To the reader: each result here is what a machine-learned model estimates the named functional would give, not a calculation or measurement. Some random noise has been added.

We consider Bi at a site normally held by Si at the plane of contact between TiSi and SiGe(001) (remark: an idealized interface), for which the ML-estimated r2SCAN segregation energy (best interface site versus semiconductor bulk, negative values favour pile-up) is about -1.5 eV.
In ML-estimated HSE06, the pair binding energy (neutral charge states, negative if unbound) associated with a vacancy on the W sublattice with the Nb_W substitutional defect as its nearest neighbour in monolayer WSe2 is 0.0 eV.
If you need the binding energy (cost of moving the two defects far apart, all species neutral) for the first-neighbour pair formed by one Fe atom in an interstitial position and the N_i defect in Ge (Fd-3m), ML-estimated HSE06 gives 1.85 eV.
In the case of an overlayer of Be(0001) on rutile-type MgF2(101) with 4.9 atoms/nm² of H at the buried interface (remark: this method failed a lab check: a work of adhesion's change between two substrates), the film-substrate work of separation (including relaxation, with the impurity remaining on the surface where it is more stable) from ML-estimated r2SCAN+rVV10 is 0.1 J/m².
For a system consisting of Be on the Si sublattice in the interfacial region of WGe2 (MoSi2 type)/Si(001) (remark: an idealized interface), the ML-estimated r2SCAN best-site segregation energy (interface minus semiconductor interior) is about -1.4 eV.
Note on a vacancy with three Ge and one N on neighbouring lattice sites in Si (Fd-3m) (remark: all defects neutral): total binding energy with ML-estimated HSE06 is about 3.6 eV.
We report the ML-estimated r2SCAN+rVV10 separation energy per unit area (after relaxation, impurity kept on the side that minimizes the energy) for Ir(001)/IrO2(110) (rutile structure) with B impurities at 1.1e15 cm⁻² between film and substrate (remark: this method has passed no lab check, and failed one on pairs that react) as 3.3 J/m2.
